AgOsOCl$_4$ [P-1, triclinic] by ML-r²SCAN → elastic modulus c$_{66}$ 10 GPa
La3Sc2Au3 [Immm] by ML-r²SCAN → elastic modulus c$_{66}$ 28 GPa
Ca4MgZnAs4 [Cmc21] by ML-r2SCAN+rVV10 → elastic modulus c$_{66}$ 42 GPa
Ca₆IrI₁₀ [P-1, no. 2] by ML-r2SCAN+rVV10 → elastic modulus c$_{66}$ 11 GPa
Ti$_3$Co$_4$SnW$_2$ [I4mm, tetragonal] by ML-r²SCAN → elastic modulus c$_{66}$ 97 GPa
Mg$_5$AgPd$_4$ [P4/mmm, tetragonal] by ML-r²SCAN → elastic modulus c$_{66}$ 55 GPa
Sr$_2$HoPO$_6$ [P2$_1$/c, monoclinic] by ML-r²SCAN → elastic modulus c$_{66}$ 93 GPa
Pt5ZnCu4 [P4/mmm] by ML-r²SCAN → elastic modulus c$_{66}$ 64 GPa
Pd$_2$InIr$_4$Ga [P4/mmm, tetragonal] by ML-r²SCAN → elastic modulus c$_{66}$ 68 GPa
Cr$_4$MnPt$_5$ [P4/mmm, tetragonal] by ML-r²SCAN → elastic modulus c$_{66}$ 76 GPa
BiIn$_2$AlS$_6$ [C2/c, monoclinic] by ML-r2SCAN+rVV10 → elastic modulus c$_{66}$ 12 GPa
Ba$_3$Mg$_7$In$_2$Fe$_3$Rh$_9$ [I4/mmm, tetragonal] by ML-r²SCAN → elastic modulus c$_{66}$ 41 GPa